ML-HSE06 + spin-orbit coupling predicts that the In0.375Ga0.625As/AlAs heterojunction, coherently strained to (001)-oriented GaAs (remark: this method failed a lab check) has a valence band lineup (In0.375Ga0.625As measured from AlAs) of 0.72 eV. ML-r²SCAN+rVV10 with HSE06 band edges gives a film of rhombohedral TlSbTe2 (10-14) on cubic Ge (100) a valence band lineup (TlSbTe2 measured from Ge) of -0.16 eV. ML-r²SCAN predicts that arsenic in cobalt at 600 K has a segregation free energy at grain boundaries (ΔF_seg) of -0.57 eV. ML-r²SCAN predicts that TaNd3O7 in C2221 has an electron band mass of 1.53 m_e. ML-r²SCAN gives amorphous SiO2/HfO2 with an oxide layer of 50% Ba and 50% Tm (remark: a learned potential made the glass; this method failed a lab check; the HfO2 is largely crystalline) a shift in threshold voltage of -0.888 V. ML-HSE06 gives beryllium sulfate (BeSO4) in Pnma a high-frequency dielectric constant of 2.37. ML-r²SCAN+rVV10 with HSE06 band edges predicts that Mg_In in ordered InAs0.5P0.5 in P-4m2 (in the growth limit that most favours this defect) (remark: further charges may be stable) has a defect formation energy at mid-gap of 0.58 eV. ML-r²SCAN+D4 gives the (001) face of titanium disulfide (TiS2) in P2/c a γ_surf of 0.20 J/m^2. ML-r²SCAN+rVV10 gives the Pd (111)/Si-ended Mo5Si3 (110) (W5Si3 type) interface (remark: this method failed a lab check) an ideal work of separation (W_sep) of 4.02 J/m^2. ML-r²SCAN+rVV10 gives the (100) face of ordered Mg0.5Zn0.5SiP2 in I-4 an ionisation energy of 5.16 eV. ML-r²SCAN gives the (0001) face of ordered Ti3Ga0.5Al0.5 in P-6m2 a γ_surf of 2.06 J/m^2. ML-r²SCAN gives crystalline MnW on amorphous Al2O3 (remark: a learned potential made the glass; this method failed a lab check) a WF_eff of 4.32 eV. ML-r²SCAN+rVV10 gives Cr4AlPdS8 in I-4m2 an estimated band gap Eg of 0.30 eV. ML-r²SCAN+rVV10 predicts that the PdBi2–1L-InSe interface has a work of adhesion W_adh for rigid separation of 0.33 J/m^2. ML-r²SCAN predicts that a largely disordered Tl3Cd electrode on amorphous HfSiO4 (remark: a learned potential made the glass) has a work of adhesion Wad for rigid separation of 0.32 J/m^2. ML-r²SCAN gives CaB7 in I4/mmm an estimated band gap Eg of 0.00 eV. ML-HSE06 + spin-orbit coupling gives AlAs0.875Sb0.125/In0.3125Ga0.6875As0.9375P0.0625 on GaAs(110) (remark: this method failed a lab check) a valence band lineup (AlAs0.875Sb0.125 measured from In0.3125Ga0.6875As0.9375P0.0625) of -0.39 eV. ML-r²SCAN+rVV10 gives P20F14I2 in P1 an E_f of -1.29 eV per atom. ML-r²SCAN predicts that Pd27Sn2In4Zr3 in P4/nbm has a ħω_p of 2.82 eV. ML-r²SCAN+rVV10 gives the (001) face of C15H19ClO3 in P-1 (from the bulk band edges) an ionisation energy of 5.24 eV. ML-r²SCAN+rVV10 with HSE06 band edges predicts that a film of CsCl-type LiTl (100) on 6H SiC (0001)B (remark: this method failed a lab check) has a Schottky barrier Φn of 1.16 eV. ML-r²SCAN+rVV10 gives double-layer Nb2PtS6 (remark: this method failed a lab check) an interfacial work of separation of 0.352 J/m^2. ML-r²SCAN gives Mn2KAs2 in I4/m an estimated band gap Eg of 0.00 eV. ML-HSE06 gives Zn_Hf in HfCa2O4 in Pbam (remark: further charges may be stable) a (+/0) thermodynamic transition level above the valence band edge of 0.67 eV.